Properties predicted by machine learning for known or invented materials (not first-principles results)

C₂₈H₁₂F₄V₄O₂S₂ (P-1) / ML-r²SCAN+rVV10 shifted to the HSE06 gap / direct optical absorption onset E_onset at 1 μm⁻¹ 2.45 eV
PbS₄Tl₂Zr (C2/c) / ML-r²SCAN+rVV10 shifted to the HSE06 gap / direct optical absorption onset E_onset at 1 μm⁻¹ 2.46 eV